Calculated results with some random noise added

BeO (#186), Ta interstitial migration, wurtzite, q = +5 by approximate HSE06 (remark: r2SCAN's barrier changed by +0.32 eV from the smaller supercell to the larger, so it may not be converged in the cell's size; In r2SCAN another form that isn't compact lies up to 0.2 eV below the one that the barrier counts from) => migration barrier (within the (0 0 1) plane) 1.98 eV
ZrO2 (#14), Ti interstitial migration, monoclinic, q = +4 by approximate HSE06 => migration barrier (along [1 0 1]) 2 eV
Al2O3 (#167), Pd interstitial migration, corundum, q = 0 by approximate r2SCAN => migration barrier (within the (0 0 1) plane) 1.72 eV
SiO2 (#154), B interstitial migration, α-quartz, q = +3 by approximate r2SCAN => migration barrier (along [0 0 1]) 1 eV
CdTe (#216), Si interstitial migration, zinc-blende, q = +2 by approximate HSE06 => migration barrier (in all three dimensions) 0.54 eV
MoS2 (P63/mmc), Fe migration by the interstitial mechanism, bulk 2H, charge +1, unpaired electrons: 3 by approximate r2SCAN => migration barrier (within the (0 0 1) plane) 0.47 eV
CaF2 (Fm-3m), O migration by the interstitial mechanism, fluorite-type, charge 0 by approximate HSE06 => migration barrier (in all three dimensions) 0.33 eV
TiO2 (#136), Ru interstitial migration, rutile, q = +4, unpaired electrons: 2 by approximate HSE06 (remark: r2SCAN's barrier changed by -0.53 eV from the smaller supercell to the larger, so it may not be converged in the cell's size) => migration barrier (within the (0 0 1) plane) 1.42 eV
La2O3 (P-3m1), Br migration by the interstitial mechanism, hexagonal, charge -1 by approximate r2SCAN => migration barrier (within the (0 0 1) plane) 0.48 eV
BN (#194), vacancy-assisted diffusion of substitutional P on N sites, hexagonal, q = +1 by approximate r2SCAN => migration barrier (within the (0 0 1) plane) 5.17 eV
SiC (F-43m), Al migration by the interstitial mechanism, 3C, charge +3 by approximate r2SCAN => migration barrier (in all three dimensions) 3.21 eV
WS2 (P63/mmc), Na migration by the interstitial mechanism, bulk 2H, charge +1 by approximate HSE06 (remark: r2SCAN's barrier changed by -0.16 eV from the smaller supercell to the larger, so it may not be converged in the cell's size) => migration barrier (within the (0 0 1) plane) 1.26 eV